These calculated values have been blurred a little, so none is exact.

Our approximate r2SCAN+rVV10 estimate of the work of separation for the CoPt(001)/YOF(0001) interface (remark: this method failed a lab check: work of separation) is 1.2 J/m².
In approximate r2SCAN+rVV10, the work of separation associated with R-3m SrSn2As2(0001) on I4/mmm WSi2(101) is about 0.9 J/m².
The approximate r2SCAN+rVV10 prediction for the work of separation of the PrH2(110)/PbS(100) interface (remark: this method failed a lab check: work of separation) is about 1.18 J/m².
The approximate r2SCAN+rVV10 value of the work of separation for the Zr5Te4(100)/MgSc2S4(110) interface (remark: this method failed a lab check: work of separation) is 0.58 J/m².
If approximate r2SCAN+rVV10 is used for the interface between In(101) and TiSi(210), the resulting work of separation is about 2.3 J/m².
Note that the approximate r2SCAN+rVV10 work of separation for the LaGaO3(100)/SrHfO3(001) interface is 3.27 J/m².
Using approximate r2SCAN+rVV10, we find that the work of separation for the interface between Cu3Au(111) and MgO(001) (remark: this method failed a lab check: a work of adhesion's change between two substrates) is 0.6 J/m².
Approximate r2SCAN+rVV10 puts the work of separation for the Ca4As2O(101)/Ag2BaS2(10-11) interface at about 1.31 J/m².
If approximate r2SCAN+rVV10 is used for Pnnm In4Se3(010) on I4/mcm CsN3(110), the resulting work of separation is 0.49 J/m².
Note on the Ba2ZnN2(110)/SiC(110) [F-43m] interface: work of separation with approximate r2SCAN+rVV10 is about 1.41 J/m².
Method: approximate r2SCAN+rVV10; property: work of separation; structure: the c-BN(110)/cubic LaAlO3(110) interface; value: about 1.83 J/m².
The predicted work of separation for the TiTe2(0001)/TaRu(110) interface, using approximate r2SCAN+rVV10, is about 2.0 J/m².
Next is I4/mcm Ta2Ni(211) on C2/c Ta2O5(110) (remark: this method failed a lab check: work of separation), where approximate r2SCAN+rVV10 puts the work of separation at about 3.02 J/m².
Modelling the PdCoO2(0001)/RuSi(100) interface (remark: this method failed a lab check: work of separation) with approximate r2SCAN+rVV10, one finds that the work of separation is about 4.77 J/m².
